| Formula | Space group | Method | r2SCAN-calculated average linear thermal expansivity at T = 300 K [10⁻⁶/K] |
|---|---|---|---|
| orthorhombic La₂Y₂AlGaO₉ | Aem2 | ML-r2SCAN, quasi-harmonic to first order | 8.5 |